Output of a DFT surrogate for possibly hypothetical materials:

According to ML-r2SCAN with HSE06 band edges, the interface between Ti₂Cu₃ and AlGaN₂(0001) (remark: this method failed a lab check) has an Ec − EF at the interface of 1.19 eV.
According to ML-r2SCAN with HSE06 band edges, the interface between PtAl₂ and AlGaAs₂(001) (remark: this method failed a lab check) has an Ec − EF at the interface of 1.00 eV.
According to ML-r2SCAN with HSE06 band edges, the interface between Ti₂AlC and β-Ga₂O₃(100) (remark: this method failed a lab check) has an Ec − EF at the interface of -0.01 eV.
At the ML-r2SCAN with HSE06 band edges level, Ru2B3 on ZnTe(110) (remark: this method failed a lab check) shows an Ec − EF at the interface of 0.95 eV.
At the ML-r2SCAN with HSE06 band edges level, NbIr on 3C-SiC(001) (remark: this method failed a lab check) shows an Ec − EF at the interface of 0.64 eV.
At the ML-r2SCAN with HSE06 band edges level, TiPt8 on AlSb(001) (remark: this method failed a lab check) shows an Ec − EF at the interface of 1.08 eV.
According to ML-r2SCAN with HSE06 band edges, the interface between ScRu and Si(111), with Li segregation (remark: this method failed a lab check) has an Ec − EF at the interface of 0.35 eV.
According to ML-r2SCAN with HSE06 band edges, the interface between ZrCu₅ and 6H-SiC(0001̄) (remark: this method failed a lab check) has an Ec − EF at the interface of 1.49 eV.
At the ML-r2SCAN with HSE06 band edges level, the interface between HfN and β-Ga₂O₃(010) (remark: this method failed a lab check) shows an Ec − EF at the interface of 0.09 eV.
According to ML-r2SCAN with HSE06 band edges, Ti2Pd on F-terminated diamond(110) (remark: this method failed a lab check) has an Ec − EF at the interface of 0.94 eV.
According to ML-r2SCAN with HSE06 band edges, the interface between YCu₅ and Si(001), with O segregation (remark: this method failed a lab check) has an Ec − EF at the interface of 0.27 eV.
At the ML-r2SCAN with HSE06 band edges level, the interface between Eu and AlN(0001̄) (remark: this method failed a lab check) shows an Ec − EF at the interface of 2.74 eV.